Machine-learning estimates, not calculations

ML-estimated r²SCAN+rVV10 predicts that β-W(110) grown on KI(110) (remark: this method failed a lab check: work of separation) has an ideal work of separation (W_sep) of 0.8 J m⁻².
ML-estimated r²SCAN+rVV10 gives Sc2C(0001) grown on SrCl2(111) (remark: this method failed a lab check: work of separation) an ideal work of separation (W_sep) of 0.7 J m⁻².
ML-estimated r²SCAN+rVV10 gives I4/mmm Nd2O2Te(103) on I4/mmm Bi2O2Se(103) an ideal work of separation (W_sep) of 1.3 J m⁻².
ML-estimated r²SCAN+rVV10 gives P21/c LaTaO4(100) on P2/c YTaO4(001) an ideal work of separation (W_sep) of 1 J m⁻².
ML-estimated r²SCAN+rVV10 gives NbGa3(101) grown on BeF2(10-10) (remark: this method failed a lab check: work of separation) an ideal work of separation (W_sep) of 0.6 J m⁻².
ML-estimated r²SCAN+rVV10 predicts that Pb(100) grown on CaHCl(001) (remark: this method failed a lab check: work of separation) has an ideal work of separation (W_sep) of 0.2 J m⁻².
ML-estimated r²SCAN+rVV10 gives LaGa2(10-11) grown on tetragonal GeO2(100) (remark: this method failed a lab check: work of separation) an ideal work of separation (W_sep) of 1.5 J m⁻².
ML-estimated r²SCAN+rVV10 predicts that TiSi2(021) [Cmcm] grown on NaHoS2(0001) (remark: this method failed a lab check: work of separation) has an ideal work of separation (W_sep) of 0.4 J m⁻².
ML-estimated r²SCAN+rVV10 predicts that P-3m1 CaCd2Sb2(0001) on P63/mmc Na3Sb(0001) has an ideal work of separation (W_sep) of 0.8 J m⁻².
ML-estimated r²SCAN+rVV10 gives ThIr5(10-10) grown on Tm(10-11) an ideal work of separation (W_sep) of 4.9 J m⁻².
ML-estimated r²SCAN+rVV10 gives Fm-3m Cs2GeF6(111) on R-3m Ca2Pt3O8(0001) an ideal work of separation (W_sep) of 0.9 J m⁻².
ML-estimated r²SCAN+rVV10 predicts that V2O5(001) grown on Ca2GeO4(101) has an ideal work of separation (W_sep) of 0.6 J m⁻².